Crystal, Space group, Case, Functional, Remark, Acceptor ionization energy (0/-) [eV]
SrBaSiO₄, P3̄m1, Sr_Si center, ML-r2SCAN with HSE06 band edges, further charges may be stable, 1.9
AuSr₂Sb, Fm3̄m, v_Sr center, ML-DD-RSH-CAM, further charges may be stable, 0.0
MgSr₂BaSi₂O₈, P3̄m1, As_Si center, ML-DD-RSH-CAM, further charges may be stable, 5.6
Bi₂TbO₄Br, P4/mmm, C_O center, ML-r2SCAN with HSE06 band edges, further charges may be stable; 4f levels left out, 2.1
titanite-type AlCaSiO₄F, -, S_F center, ML-r2SCAN with HSE06 band edges, further charges may be stable, 2.9
ordered Mg₀.₄Cd₀.₆Te₀.₂S₀.₈, I4̄m2, P_S center, ML-DD-RSH-CAM, further charges may be stable, 0.7
IrSbS, Pbca, N_S center, ML-HSE06, further charges may be stable, 0.6
Mo₄La₃O₁₆F, P1̄, vanadium substituting for La, ML-HSE06, further charges may be stable, 3.7
HfS2, P63/mmc, Sc on Hf's site, ML-HSE06, further charges may be stable, 0.1
half-Heusler PtTmSb, -, Ge_Sb center, ML-r2SCAN with HSE06 band edges, further charges may be stable; 4f levels left out, 0.0
ZnSiN2, Pna21, Pd on Zn's site, ML-HSE06, further charges may be stable, 2.5
AlAuTe₂, Ibam, Hᵢ center, ML-DD-RSH-CAM, further charges may be stable, 1.3